Surrogate-model predictions

- baddeleyite-type HfO2, substitutional Mo on the Hf site and a single O interstitial on neighbouring sites: ML-predicted HSE06 (remark: shallow levels aren't counted) ε(-1/-2) measured down from the conduction band edge 1.77 eV